Estimates, from a fitted model

For each compound: ML-estimated highest phonon frequency [cm^-1]; ML-estimated melting point [K]; ML-estimated Debye temperature θ_D [K]
HfK2Cl6: 330 1015 179
NbNdSe4: 270 1525 227
ZrN0.85P0.15Cl: 630 1473 307
PbLu3C [Pm-3m, #221]: 400 2186 276
CuK2Cl4: 320 670 189
F: 1100 78.0 157
HgCo2Br5: 270 671 126
IN: 1100 346 120
Tl3PO3: 810 735 149
ZnRb3Br5: 190 785 132
GaYSrO4 [I4/mmm, #139]: 690 1960 502
Pt2Ho6La4S19: 350 1727 280
TiFeBi0.35Sm0.65PbO6: 730 1456 363
TiCa0.85Cu0.15O3 [Pm-3m]: 750 2065 619
Cd0.08In0.2Sn0.4TePb0.32: 84 921 170
HgNa4Br6: 200 680 146
Ir0.73Cu0.27O2: 760 1445 398
Be2Nd2GeSe7: 480 1382 259